These calculated values have been blurred a little, so none is exact

4H-silicon carbide (P6<sub>3</sub>mc), interstitial vanadium diffusion, +2 charge state, unpaired electrons: 3; approximate DFT (r2SCAN); migration barrier (within the (0 0 1) plane) 3.27 eV
monoclinic HfO2, interstitial Cu atom with charge +1; approximate r2SCAN; long-range migration barrier (within the (1 0 0) plane) 1.71 eV